| Compound | Space group | Method | Electrical resistivity at 300 K [uOhm cm] |
|---|---|---|---|
| Li2PdSb | #216 | ML-r2SCAN | 15.8 |
| AuCrFe4 | P2/m | ML-PBEsol | 20.2 |
| Sc5Ge4 | Cmce | ML-r2SCAN | 63 |
| InTe2 | I4/mcm | ML-r2SCAN | 66 |